Estimated by a model fitted to DFT

TaN(11-20) (P-62m) on top of cubic BaZrO3(100); estimated r2SCAN+rVV10 (remark: this method failed a lab check: work of separation); work of separation W_sep 1.59 J/m²